# Predictions of a model fitted to DFT for real and hypothetical materials (not first-principles results)

When La2PtGa7 (P4mm, tetragonal) is calculated with ML-DFT-r2SCAN, the density of states at the Fermi energy is 0.259 per eV per atom. We ran ML-DFT-r2SCAN on Li2Sc2InCo2SiB2 (I4mm, tetragonal) and found that its density of states at the Fermi energy is 0.369 per eV per atom. When Ti13O14 (R-3, rhombohedral) is calculated with ML-r2SCAN+U, the density of states at the Fermi energy is 0.252 per eV per atom. We ran ML-DFT-r2SCAN on Mg3RhPt8 (R3m, rhombohedral) and found that its density of states at the Fermi energy is 0.653 per eV per atom. We ran ML-DFT-r2SCAN on ScSeRuRh (F-43m, cubic) and found that its density of states at the Fermi energy is 0.226 per eV per atom. We ran ML-DFT-r2SCAN on PdGeBi (C2/m) and found that its density of states at the Fermi energy is 0.341 per eV per atom. When Y4Au9Sc13 (P-6m2, hexagonal) is calculated with ML-DFT-r2SCAN, the density of states at the Fermi energy is 0.78 per eV per atom. We ran ML-DFT-r2SCAN on PtSn4S8 (C2/m, monoclinic) and found that its density of states at the Fermi energy is 0.092 per eV per atom. When MgTiNiRh (F-43m, cubic) is calculated with ML-DFT-r2SCAN, the density of states at the Fermi energy is 0.72 per eV per atom. When CsTi9Tl2S18 (P42/mnm) is calculated with ML-r2SCAN+rVV10, the density of states at the Fermi energy is 0.329 per eV per atom. When Y3Au4Ge2 (C2/m) is calculated with ML-DFT-r2SCAN, the density of states at the Fermi energy is 0.258 per eV per atom. When Sc6PdAs2Se3 (C2/m, monoclinic) is calculated with ML-DFT-r2SCAN, the density of states at the Fermi energy is 0.513 per eV per atom. We ran ML-DFT-r2SCAN on Y2RhAl3 (Pmm2, orthorhombic) and found that its density of states at the Fermi energy is 0.572 per eV per atom. We ran ML-DFT-r2SCAN on Lu5Mg2Cr2B14 (R3m, rhombohedral) and found that its density of states at the Fermi energy is 0.159 per eV per atom. We ran ML-DFT-r2SCAN on Pr2Ni5SnRh5Pb (P-4) and found that its density of states at the Fermi energy is 0.76 per eV per atom. We ran ML-DFT-r2SCAN on ScAlCuAu (Pmmm, orthorhombic) and found that its density of states at the Fermi energy is 0.384 per eV per atom. When La2RuIr3P4 (P-4m2, tetragonal) is calculated with ML-DFT-r2SCAN, the density of states at the Fermi energy is 0.363 per eV per atom. We ran ML-DFT-r2SCAN on Y3Mg3ScSiAu (Amm2, orthorhombic) and found that its density of states at the Fermi energy is 0.637 per eV per atom. We ran ML-DFT-r2SCAN on Y3Zn2Cu4Pd4Ru2 (C2/m) and found that its density of states at the Fermi energy is 0.478 per eV per atom. When SrRu4As2 (P42/mnm, tetragonal) is calculated with ML-DFT-r2SCAN, the density of states at the Fermi energy is 0.632 per eV per atom. We ran ML-DFT-r2SCAN on MnCuAu2 (I4/mmm) and found that its density of states at the Fermi energy is 0.331 per eV per atom. We ran ML-DFT-r2SCAN on Ho2Ge12P7 (P-6, hexagonal) and found that its density of states at the Fermi energy is 0.140 per eV per atom. When Na2CuFe (F-43m, cubic) is calculated with ML-DFT-r2SCAN, the density of states at the Fermi energy is 0.505 per eV per atom. We ran ML-DFT-r2SCAN on HoAu3Bi (Cmcm, orthorhombic) and found that its density of states at the Fermi energy is 0.352 per eV per atom.